Crystal	Space group	System	Theory	Result
Fe2CoAl	Fm-3m	(110) surface	ML-r²SCAN	adsorption energy of F by r2SCAN -1.12 eV
(100) Ti$_7$NbN$_8$ surface	Fm$\bar{3}$m	-	an ML model of the study of adsorption in HSE06+D4 (starting from r2SCAN's structures)	adsorption energy of O by HSE06+D4 -0.87 eV
(116) MgMn$_2$Ge$_2$ surface	I4/mmm	-	ML-RPBE	adsorption energy of O by RPBE -0.66 eV
(001) La$_2$SnTe surface	Pnma	-	ML-RPBE	adsorption energy of N by RPBE -0.74 eV
(001) YSc$_2$SbTe$_3$ surface	P2$_1$/m	-	an ML model of the study of adsorption in HSE06 (starting from r2SCAN's structures)	adsorption energy of HCOO by HSE06 -1.36 eV
Ni2Ga	P-43m	(100) surface	ML-RPBE	adsorption energy of O by RPBE 0.42 eV
(110) ScNi$_2$Si surface	Pnma	-	an ML model of the study of adsorption in HSE06 (starting from r2SCAN's structures)	adsorption energy of CO by HSE06 -2.03 eV
(001) ordered Hf$_{0.5}$Zr$_{0.5}$Sb surface	Pmma	-	ML-RPBE	adsorption energy of O by RPBE -2.29 eV
(105) Mn$_2$Pt$_3$ surface	I4/mmm	-	ML-r²SCAN	adsorption energy of S by r2SCAN -1.87 eV
(131) In$_{10}$PtRh$_3$ surface	C2/c	-	ML-RPBE	adsorption energy of O by RPBE 0.55 eV
(01$\bar{1}$2) Sc$_2$ZrSnO$_6$ surface	R3	-	ML-RPBE	adsorption energy of O by RPBE 1.19 eV
SrSi2	I41/amd	(101) surface	an ML model of the study of adsorption in HSE06 (starting from r2SCAN's structures)	adsorption energy of O by HSE06 -1.31 eV